Approximate values from a learned model for real and hypothetical materials

## trigonal BaMg₂P₂(0001)/cubic BAs(111)B
ML-r2SCAN+rVV10 results
remark: this method failed a lab check
interface separation energy: 1.42 J/m2

## tetragonal Mo₅Si₃(110)/matlockite-type PbBrF(001)
ML-r2SCAN+rVV10 results
remark: this method failed a lab check
interface separation energy: 0.75 J/m2

## I4/mmm NbPd3(112) on Fm-3m Li2S(110)
ML-r2SCAN+rVV10 results
remark: this method failed a lab check
interface separation energy: 1.34 J/m2

## orthorhombic AlGaN₂(100) [wurtzite (11-20)]/B2 YAg(110)
ML-r2SCAN+rVV10 results
remark: this method failed a lab check
interface separation energy: 2.44 J/m2

## orthorhombic Pb₂OClF(010)/tetragonal BaO₂(001)
ML-r2SCAN+rVV10 results
remark: this method failed a lab check
interface separation energy: 0.31 J/m2

## trigonal BeF₂(101̄1)/tetragonal CuGaS₂(110)
ML-r2SCAN+rVV10 results
remark: this method failed a lab check
interface separation energy: 0.53 J/m2

## cubic LaH₂(110)/cubic Si(100), coincidence cell 2
ML-r2SCAN+rVV10 results
remark: this method failed a lab check
interface separation energy: 2.01 J/m2

## rhombohedral Sr₂NI(0001)/monoclinic Bi₂O₃(101̄)
ML-r2SCAN+rVV10 results
remark: this method failed a lab check
interface separation energy: 0.18 J/m2

## cubic YSb(100)/rhombohedral BaTiO₃(112̄0)
ML-r2SCAN+rVV10 results
remark: this method failed a lab check
interface separation energy: 1.02 J/m2

## P-43n Ag3PO4(110) on F-43m SiC(110)
ML-r2SCAN+rVV10 results
remark: this method failed a lab check
interface separation energy: 2.40 J/m2

## γ′-Cu₃Al(001)/rhombohedral Ti₂O₃(0001)
ML-r2SCAN+rVV10 results
remark: this method failed a lab check
interface separation energy: 1.99 J/m2

## SiC(100) (F4̄3m)/wurtz-stannite Cu₂CdSiSe₄(010)
ML-r2SCAN+rVV10 results
remark: this method failed a lab check
interface separation energy: 2.00 J/m2